# Surrogate-model predictions for possibly hypothetical materials (not calculations)

Q: What does ML-r2SCAN+U give for Sr2MnB6O12 (space group R-3, no. 148)?
A: The energy of the next same-spin conduction band above the lowest conduction band is 0.99 eV.

Task: estimate the ML-r2SCAN+U result for Pb2SnVO6 (space group I4mm, no. 107).
Answer: energy of the next same-spin conduction band above the lowest conduction band 0.03 eV